Machine-learning estimates, not calculations

Compound & Functional & Remark & Work of separation [J m⁻²] \\
\hline
Mo₂N(001) on CuInTe₂(110) & surrogate r2SCAN+rVV10 & this method failed a lab check: work of separation & 1.76 \\
P-3m1 PtSe2(0001) on P4/nmm SrTiN2(001) & surrogate r2SCAN+rVV10 & this method failed a lab check: work of separation & 0.66 \\
Im-3m Ta(100) on P6422 TaSi2(0001) & surrogate r2SCAN+rVV10 & - & 4.57 \\
Li₃Sb(100) on GeSe(100) & surrogate r2SCAN+rVV10 & - & 0.74 \\
TiSi₂(111) (Fddd) on CrN(100) & surrogate r2SCAN+rVV10 & this method failed a lab check: work of separation & 1.44 \\
Mo₂B(001) on ThTe(110) & surrogate r2SCAN+rVV10 & - & 2.93 \\
P63/mmc AlTi4N3(0001) on I4/mmm Mn2Au(001) & surrogate r2SCAN+rVV10 & - & 3.81 \\
Fm-3m Co2FeSi(110) on P4mm BaTiO3(100) & surrogate r2SCAN+rVV10 & this method failed a lab check: work of separation & 1.89 \\
InGaO₃(0001) on SrCO₃(001) & surrogate r2SCAN+rVV10 & - & 0.92 \\
W₂B(101) on YGe₃(010) & surrogate r2SCAN+rVV10 & - & 4.14 \\
ThTe(110) on Nb₃Au(110) & surrogate r2SCAN+rVV10 & - & 2.77 \\
Ni₃Ge(100) on TaB₂(101̄2) & surrogate r2SCAN+rVV10 & - & 5.26 \\
hexagonal MoS₂(0001) on rhombohedral LaAlO₃(101̄4) & surrogate r2SCAN+rVV10 & - & 0.39 \\
Mo-terminated A15-structured Mo₃Si(110) with an Au(001) overlayer & surrogate r2SCAN+rVV10 & this method has passed no lab check, and failed one on pairs that react & 3.47 \\
TiTc(100) on Ta₃B₂(110) & surrogate r2SCAN+rVV10 & - & 5.57 \\
HoHg(100) on Cs₂ZrCl₆(100) & surrogate r2SCAN+rVV10 & this method failed a lab check: work of separation & 0.42 \\
scheelite-structured PbWO₄(001) with an Os(0001) overlayer & surrogate r2SCAN+rVV10 & this method failed a lab check: a work of adhesion's change between two substrates & 1.11 \\
I-4 Cu2ZnGeTe4(001) on Pna21 BiInO3(110) & surrogate r2SCAN+rVV10 & - & 0.97 \\
Sn(110) on In(101) & surrogate r2SCAN+rVV10 & - & 1 \\
TaRu(101) on V₆Si₅(110) & surrogate r2SCAN+rVV10 & - & 4.46 \\
Fm-3m Rb2TeCl6(111) on Fm-3m ZrO2(111) & surrogate r2SCAN+rVV10 & - & 0.38 \\
Ni₃Ge(100) on t-ZrO₂(101) & surrogate r2SCAN+rVV10 & this method failed a lab check: work of separation & 1.94 \\
HfB₁₂(111) on YRh₂(111) & surrogate r2SCAN+rVV10 & - & 5.56 \\
Fd-3m MgCu2(100) on P2/c ScTaO4(010) & surrogate r2SCAN+rVV10 & this method failed a lab check: work of separation & 1.46 \\
Ti₅Si₃(101̄0) on Nb₃Ge(100) & surrogate r2SCAN+rVV10 & - & 3.96 \\
LiGa(111) on Rh₂P(111) & surrogate r2SCAN+rVV10 & - & 1.99 \\
LaNi₂(111) on RuO₂(100) & surrogate r2SCAN+rVV10 & - & 3.62 \\
LiPd(101̄0) on InPO₄(001) & surrogate r2SCAN+rVV10 & this method failed a lab check: work of separation & 1.81 \\
Pm-3m RuAl(100) on P63/mmc Er(0001) & surrogate r2SCAN+rVV10 & - & 4.94 \\
P6/mmm NdGa2(10-12) on I4/mmm ZrAl3(001) & surrogate r2SCAN+rVV10 & - & 2.25 \\
Nb₃Au(110) on Pt(100) & surrogate r2SCAN+rVV10 & - & 6.03 \\
Pnma NiGe(011) on Pmc21 AlGaN2(010) [wurtzite (10-10)] & surrogate r2SCAN+rVV10 & this method failed a lab check: work of separation & 1.56 \\